Source of all values: a machine-learned model estimating the named method's output, not calculations or measurements. Some random noise has been added.

Within ML-r²SCAN, the segregation energy (minimum dopant energy over interface sites minus its energy within the semiconductor) for a single aluminum interstitial where Zn (hcp) meets Si(110) (remark: an idealized interface) comes to -2.19 eV.
Evaluating the interfacial segregation energy for the a-Ho2Si2O7/Si(001) interface with an extra copper atom between lattice sites (remark: an idealized interface; a learned potential made the glass) with ML-r²SCAN gives -1.1 eV.
For substitutional phosphorus at the plane of contact between Be (hcp) and Si(110) (remark: an idealized interface), the ML-r²SCAN dopant segregation energy is -0.7 eV.
As for the phosphorus-on-Ge substitution at the Sr/Ge(111) interface (remark: an idealized interface), the dopant segregation energy (best interface site relative to the semiconductor interior, negative if the interface is preferred) with ML-r²SCAN comes out at about -0.6 eV.
Property: segregation energy per dopant atom; system: a single indium atom replacing Si at the buried interface of LaC2-covered Si(001) (remark: an idealized interface); ML-r²SCAN value: -0.6 eV.
System: substitutional beryllium at the interface that Si(111) forms with TiAl (remark: an idealized interface); functional: ML-r²SCAN; best-site segregation energy (interface minus semiconductor interior): -1.4 eV.
For the oxygen interstitial where a-La2O3 meets Ge(001) (remark: an idealized interface; a learned potential made the glass), the interfacial dopant segregation energy expected from ML-r²SCAN is about -0.74 eV.
Note that the ML-r²SCAN best-site segregation energy for beryllium at a site normally held by Si at the interface of Ni2Ga3 on Si(110) (remark: an idealized interface) is -1.78 eV.
The ML-r²SCAN prediction for the interfacial dopant segregation energy of the S_i defect in the interfacial region of Pt3In (relaxed from COD 9009698)/Si(001) (remark: an idealized interface) is -2.2 eV.
Question: For the Sb_Si substitutional defect at the interface of Si(001) with an overlayer of a-Lu0.8Ti0.2O1.6 (remark: an idealized interface; a learned potential made the glass), what is the energy of segregation (dopant at the optimal interface site minus dopant in the semiconductor) in ML-r²SCAN? Answer: -0.4 eV.
For the Mn_i defect at the boundary between Si(110) and a film of W (remark: an idealized interface), the interface segregation energy at the ML-r²SCAN level of theory is -2.4 eV.
This section concerns the BaGe6/Si(001) heterointerface hosting bismuth on the Si sublattice (remark: an idealized interface), whose energy of segregation (dopant at the optimal interface site minus dopant in the semiconductor) in ML-r²SCAN is -2.1 eV.
For the interface segregation energy for one zinc atom in an interstitial position at the interface of Au on Si(110) (remark: an idealized interface), the ML-r²SCAN value is -2.90 eV.
Next is a substitutional zinc atom at the interface that Si(001) forms with Mg (remark: an idealized interface), where ML-r²SCAN puts the interface segregation energy (referenced to the dopant inside the semiconductor, negative if the best interface site attracts it) at -2.1 eV.
